Approximate values from a learned model for known or invented materials

With ML-r2SCAN+rVV10, we obtain for I4/m Nb5Se4(100) on Fm-3m SnTe(110) (remark: this method failed a lab check) an ideal work of separation (W_sep) of 0.41 J/m^2.